| compound | space group | functional | remark | result |
|---|---|---|---|---|
| scheelite-type praseodymium orthovanadate | - | ML-HSE | 4f levels left out | estimated band gap Eg 4.58 eV |
| Ca5La2Y3As5Se5 | R3m | ML-r2SCAN and r2SCAN+rVV10 | - | static εr 19.8 |